These calculated values have been blurred a little, so none is exact.

The approximate DFT-HSE06 functional places the (-/0) level relative to the valence band maximum for the (Hf(Y) + V(O)) complex in cubic yttria (No. 206) at about 5.25 eV.
For a PtAs2(100) (Pa-3)/BaZrO3(100) (Pm-3m) junction, we find the approximate r²SCAN+rVV10 work of separation per unit area to be 0.63 J/m².
The approximate DFT-r2SCAN ΔEm for migration in the (0 0 1) plane for platinum hopping between interstitial positions in bulk 2H-tungsten diselenide (q=0) is about 1.54 eV.
For reference, the approximate DFT-r2SCAN segregation energy from bulk Si for Cl in an interfacial interstitial site of the Ge-on-Si(111) heterostructure (1.95×10¹⁴ per cm²) (remark: another sort of site lies lower) is -0.2 eV.
